LaCd7InAg14Sn7S30 (#21) was studied in ML-r2SCAN+rVV10, where its direction-averaged phonon thermal conductivity of the isotopically pure crystal at 300 K from the Boltzmann transport equation with r2SCAN equals 0.4 W/(m·K).
rubidium lithium bismuth selenide (RbLi2Bi3Se6) (#12) (at T = 300 K) was studied in ML-r2SCAN+rVV10, where its kL (no isotope scattering) equals 0.9 W/(m·K).
Within ML-r2SCAN+rVV10, strontium zinc sulfide (Sr2ZnS3) (#62) is found to have a direction-averaged phonon thermal conductivity of the isotopically pure crystal at 300 K from the Boltzmann transport equation with r2SCAN of 2.4 W/(m·K).
Cu2ZnSiS4 (Pmn21) was studied in ML-r2SCAN+rVV10, where its direction-averaged phonon thermal conductivity of the isotopically pure crystal at 300 K from the Boltzmann transport equation with r2SCAN equals 8 W/(m·K).
Dy2Mn(SO4)2(TeO3)2 (#2) (at T = 300 K) was studied in ML-r2SCAN+U, where its kL (no isotope scattering) equals 1.5 W/(m·K).
KAl2SiP (#10) was studied in ML-r2SCAN+rVV10, where its direction-averaged phonon thermal conductivity of the isotopically pure crystal at 300 K from the Boltzmann transport equation with r2SCAN equals 7 W/(m·K).
Within ML-r2SCAN+rVV10, KSbAl2SnP4 (#7) is found to have a direction-averaged phonon thermal conductivity of the isotopically pure crystal at 300 K from the Boltzmann transport equation with r2SCAN of 4 W/(m·K).
Si11As7 (P2/m) (temperature: 300) was studied in ML-r²SCAN, where its direction-averaged phonon thermal conductivity of the isotopically pure crystal at 300 K from the Boltzmann transport equation with r2SCAN equals 25 W/(m·K).
calcium aluminum nitride (Ca3Al2N4) (#12) was studied in ML-r²SCAN, where its direction-averaged phonon thermal conductivity of the isotopically pure crystal at 300 K from the Boltzmann transport equation with r2SCAN equals 11 W/(m·K).
potassium sodium gallium arsenide (K2NaGaAs2) (#72) (at T = 300 K) was studied in ML-r2SCAN+rVV10, where its kL (no isotope scattering) equals 2.0 W/(m·K).
Within ML-r2SCAN+rVV10, Na3AsS4 (#62) (at T = 300 K) is found to have a kL (no isotope scattering) of 0.7 W/(m·K).
Within ML-r2SCAN+rVV10, MgSnSb2 (I-42d) (temperature: 300) is found to have a direction-averaged phonon thermal conductivity of the isotopically pure crystal at 300 K from the Boltzmann transport equation with r2SCAN of 8 W/(m·K).
Within ML-r²SCAN, calcium magnesium fluoride (Ca2Mg3F10) (#17) is found to have a direction-averaged phonon thermal conductivity of the isotopically pure crystal at 300 K from the Boltzmann transport equation with r2SCAN of 3.0 W/(m·K).
Cd5Ag10Ge5Te6Se5S9 (#8) was studied in ML-r2SCAN+rVV10, where its direction-averaged phonon thermal conductivity of the isotopically pure crystal at 300 K from the Boltzmann transport equation with r2SCAN equals 0.4 W/(m·K).
calcium zinc oxide (CaZn2O3) (#36) (temperature: 300) was studied in ML-r²SCAN, where its direction-averaged phonon thermal conductivity of the isotopically pure crystal at 300 K from the Boltzmann transport equation with r2SCAN equals 9 W/(m·K).
Within ML-r2SCAN+U, BaLa2CoO5 (Immm) (at 300 K) is found to have a kL (no isotope scattering) of 2.1 W/(m·K).
NdAgCl4 (P-1) (at 300 K) was studied in ML-r2SCAN+rVV10, where its kL (no isotope scattering) equals 0.6 W/(m·K).
MgBe4Al2C4 (P21/c) (at 300 K) was studied in ML-r²SCAN, where its kL (no isotope scattering) equals 14 W/(m·K).
Within ML-r²SCAN, NiPt(CP)6 (Fm-3m) (at 300 K) is found to have a kL (no isotope scattering) of 11 W/(m·K).
Within ML-r²SCAN, SrZrSi3O9 (#2) is found to have a direction-averaged phonon thermal conductivity of the isotopically pure crystal at 300 K from the Boltzmann transport equation with r2SCAN of 3.0 W/(m·K).
Within ML-r²SCAN, Fr3La(PO4)2 (#164) (at T = 300 K) is found to have a kL (no isotope scattering) of 0.8 W/(m·K).
Y2ZnS4 thiospinel was studied in ML-r²SCAN, where its direction-averaged phonon thermal conductivity of the isotopically pure crystal at 300 K from the Boltzmann transport equation with r2SCAN equals 6 W/(m·K).
silver lithium scandium sulfide (AgLiSc2S4) (#156) (temperature: 300) was studied in ML-r²SCAN, where its direction-averaged phonon thermal conductivity of the isotopically pure crystal at 300 K from the Boltzmann transport equation with r2SCAN equals 2.1 W/(m·K).
Within ML-r²SCAN, NaMgSb (P4/nmm) is found to have a direction-averaged phonon thermal conductivity of the isotopically pure crystal at 300 K from the Boltzmann transport equation with r2SCAN of 2.3 W/(m·K).